Approximate values: calculated results with some random noise added.

The entry for SnSe2 on GeI2 (remark: this method failed a lab check: barrier for holes) records the approximate r²SCAN+rVV10 with HSE06 band edges valence band offset Ev(GeI2) − Ev(SnSe2) as 0.19 eV.
The approximate r²SCAN+rVV10 with HSE06 band edges number for the valence band offset Ev(Bi2Te2Se) − Ev(MoSi2N4) of a MoSi2N4/Bi2Te2Se heterobilayer (remark: this method failed a lab check: barrier for holes) is 0.09 eV.
[approximate r²SCAN+rVV10 with HSE06 band edges] The valence band offset Ev(HfS2) − Ev(ZrSSe) for ZrSSe on HfS2 (remark: this method failed a lab check: barrier for holes) is -0.58 eV.
Modelling an InSe/HfNI heterobilayer (remark: this method failed a lab check: barrier for holes) with approximate r²SCAN+rVV10 with HSE06 band edges, one finds that the valence band offset Ev(HfNI) − Ev(InSe) is 0.84 eV.
Note on a MoS2/PdSe2 heterobilayer (remark: this method failed a lab check: barrier for holes): valence band offset Ev(PdSe2) − Ev(MoS2) with approximate r²SCAN+rVV10 with HSE06 band edges is about 0.42 eV.
For Mo0.25W0.75Se2 on PtSTe (remark: this method failed a lab check: barrier for holes), the approximate r²SCAN+rVV10 with HSE06 band edges valence band offset Ev(PtSTe) − Ev(Mo0.25W0.75Se2) is 0.8 eV.
What does approximate r²SCAN+rVV10 with HSE06 band edges give for the valence band offset Ev(Ca(OH)2) − Ev(AlOCl) of an AlOCl/Ca(OH)2 heterobilayer (remark: this method failed a lab check: barrier for holes)? about 2.9 eV.
